Estimates for ideal, clean interfaces

compound & theory & ideal work of separation [J/m^2] \\
\hline
Fm-3m Pt(111) on Fd-3m YIr2(100) & surrogate r2SCAN+rVV10 & 4.03 \\